To the reader: each result here is what a machine-learned model estimates the named functional would give, not a calculation or measurement. Some random noise has been added.

The ML-HSE06 functional places the neutral-state binding energy for a complex of Na occupying one Ti site and one Be atom in place of a host Ti atom at nearest-neighbour separation in rutile TiO2 at -1.5 eV.
ML-HSE06 puts the pair dissociation energy (energy needed to split the neutral pair into isolated neutral defects) for Pt occupying one Al site paired with a vacancy left by a missing O atom at nearest-neighbour distance in Al2O3 (C2/m) at 1.9 eV.
Using ML-HSE06, we find that the attachment energy (one extra neutral interstitial joining a neutral cluster, positive if bound) for a monovacancy with one Sb substituted in its first shell in Si after capturing an interstitial W atom is 2.75 eV.
Estimated binding energy for 4H-SiC with Co at a site normally held by Si sitting right next to a single C vacancy (remark: all defects neutral) (ML-HSE06): 3.71 eV.
If ML-HSE06 is used for the CP2V complex in germanium, the resulting vacancy-dopant cluster binding energy (amount by which the neutral cluster lies below all its isolated neutral parts) is 3.14 eV.
For Au on a host lattice site and B at an interstitial site in adjacent positions in the germanium lattice, the binding energy (separated minus paired, all defects neutral) at the ML-HSE06 level of theory is 1.9 eV.
System: a single S interstitial at the interface that Si(001) forms with Ta2Ni (relaxed from COD 1524530) (remark: an idealized interface); functional: ML-r2SCAN; interfacial dopant segregation energy: about -1.41 eV.
